Properties predicted by machine learning for real and hypothetical materials

compound; symmetry; functional; estimated VBM–CBM gap [eV]
BaPb3S4; Cmmm; ML-hybrid DFT (HSE06); 1.3